compound	space group	system	theory	remark	result
orthorhombic Hg$_9$Cu$_3$Tl$_6$H$_2$O$_{20}$ (121)	Imm2	-	ML-DFT-r2SCAN	-	surface formation energy 0.40 J m-2
YAlO$_3$(001) (orthorhombic perovskite structure)/Y(0001) interface	-	-	ML-r²SCAN+rVV10	this method failed a lab check	work of interfacial separation per unit area 2.06 J m-2
NaLiPbO2	Cccm	(111) surface	ML-DFT-r2SCAN	-	ionization potential (IP) 4.13 eV
V2PbC	P63/mmc	-	ML-DFT-r2SCAN	-	estimated band gap 0.00 eV
hexagonal AlPd$_4$Ca (10-10)	P6/mmm	-	ML-DFT-r2SCAN	-	WF 3.53 eV
Ta$_{78}$Ni$_{15}$Ti$_7$ amorphous alloy	-	-	ML-DFT-r2SCAN	a learned potential made the glass; the modulus is about 15% above a fully relaxed glass's	modulus of elasticity 134 GPa
K2Ti3O7	P21/m	-	ML-DFT-r2SCAN	-	total (electronic + ionic) dielectric constant 20.1
triclinic Al$_{15}$Ag$_{16}$SbTe$_8$Se$_{24}$	P1	-	ML-HSEsol	-	estimated band gap 1.84 eV
orthorhombic Zn$_2$MgO$_3$	Immm	-	ML-PBE0	without LO-TO splitting	maximum zone-center phonon frequency (no LO-TO splitting) 506 cm^-1
orthorhombic NiTaP$_2$ (010)	Pmna	-	ML-RPBE	-	ΔE_O (RPBE) -0.17 eV
monolayer WSSe (S side down) on TiTe2	-	-	ML-r²SCAN+rVV10	-	work of separation without relaxation 0.27 J m-2
amorphous Ge29Se64S7	-	-	ML-r²SCAN+rVV10	a learned potential made the glass	modulus of elasticity 13.8 GPa
monoclinic Ba$_2$PO$_4$I	P2$_1$/c	-	ML-DFT-r2SCAN	-	ΔH$_f$ -2.97 eV atom⁻¹
orthorhombic UCa$_3$N$_3$ (100)	Cmcm	-	ML-DFT-r2SCAN	-	WF 2.31 eV
hexagonal IrAgCuZn$_3$Al$_3$	P-62m	-	ML-DFT-r2SCAN	-	bulk elastic modulus 126 GPa
Ho2OsAl3	Imm2	-	ML-DFT-r2SCAN	-	bulk elastic modulus 102 GPa
trigonal Sn$_2$Hf$_5$C$_4$	P-3m1	-	ML-DFT-r2SCAN	-	estimated band gap 0.00 eV
half-Heusler LiZnP(110) on a cubic MgS(100) substrate	-	-	ML-r²SCAN+rVV10	this method failed a lab check	interface separation energy 0.57 J m-2
orthorhombic HfMnPb$_2$O$_6$	Cmc2$_1$	-	ML-DFT-HSE06	-	ε$_{inf}$ 5.30
hexagonal GaHf$_2$C (0001)	P6$_3$/mmc	-	ML-RPBE	-	adsorption energy of OH calculated with the RPBE functional -2.57 eV
Mn5AlRh	Cmcm	(010) surface	an ML model of the study of adsorption in HSE06+D4 (starting from r²SCAN's structures)	-	adsorption energy of sulfur from HSE06 with the D4 dispersion correction -2.59 eV
orthorhombic VHfCuS$_4$	Imma	-	ML-DFT-HSE06	-	estimated band gap 0.39 eV
a-Be$_{0.8}$Ta$_{0.2}$O$_{1.11}$N$_{0.12}$/single-layer WSe$_2$ heterojunction	-	-	ML-r²SCAN with hybrid band edges	a learned potential made the glass; this method failed a lab check	CBO (Be$_{0.8}$Ta$_{0.2}$O$_{1.11}$N$_{0.12}$ minus WSe$_2$) 1.63 eV
monoclinic LaTl$_3$O$_3$	P2$_1$/m	-	ML-r²SCAN+rVV10	without LO-TO splitting	maximum zone-center phonon frequency (no LO-TO splitting) 449 cm^-1